Values estimated by a neural network for known or invented materials (not simulated directly):

According to ML-r2SCAN, the CaSi/Ga2AsP (001) interface has an interface energy of -0.43 J/m².
According to ML-r2SCAN, YPt2 on c-BN(001) has an interface energy of 3.27 J/m².
According to ML-r2SCAN, the LuSi/AlN (000-1) interface has an interface energy of 1.89 J/m².
At the ML-r2SCAN level, RhGe on InAlAs2(001) shows an interface energy of 0.94 J/m².
According to ML-r2SCAN, the CoSi/ZnTe (110) interface has an interface energy of 1.91 J/m².
At the ML-r2SCAN level, the Sc5Pb3/Si (100) interface shows an interface energy of 0.16 J/m².
At the ML-r2SCAN level, the YPd3/ZnSe (001) interface shows an interface energy of 0.02 J/m².
According to ML-r2SCAN, the Er5Si3/BeTe (110) interface has an interface energy of -0.50 J/m².
According to ML-r2SCAN, the WRh3/Si (110) interface, with Pt segregated at the interface has an interface energy of -0.90 J/m².
At the ML-r2SCAN level, the Mo8P5/Ga2AsP (001) interface shows an interface energy of 1.23 J/m².
According to ML-r2SCAN, the LaH2/CdS (10-10) interface has an interface energy of -1.97 J/m².
At the ML-r2SCAN level, the TaSi2/c-BN (110) interface shows an interface energy of 4.03 J/m².
According to ML-r2SCAN, the Hf2Ni/diamond (100) interface has an interface energy of 2.76 J/m².
At the ML-r2SCAN level, the ZrPt3/AlGaN2 (000-1) interface shows an interface energy of 1.77 J/m².
According to ML-r2SCAN, the V3Pd/F-terminated diamond (111) interface has an interface energy of -3.04 J/m².
At the ML-r2SCAN level, the ScIn3/In2AsP (110) interface shows an interface energy of 0.30 J/m².
According to ML-r2SCAN, the Au5Sn/AlN (10-10) interface has an interface energy of 1.48 J/m².
According to ML-r2SCAN, the AuSb2/SiGe (100) interface has an interface energy of 0.66 J/m².
According to ML-r2SCAN, the Zr3In/6H-SiC (0001) interface has an interface energy of 0.52 J/m².
According to ML-r2SCAN, the Cu2As/Si (100) interface has an interface energy of 0.46 J/m².
At the ML-r2SCAN level, the ZrC/InGaP2 (110) interface shows an interface energy of 0.24 J/m².
At the ML-r2SCAN level, Pd2Ge on 4H-SiC(0001) shows an interface energy of 1.59 J/m².
According to ML-r2SCAN, the W/O-terminated diamond (100) interface has an interface energy of -1.44 J/m².
At the ML-r2SCAN level, the Re3B/CdZnTe2 (001) interface shows an interface energy of 1.95 J/m².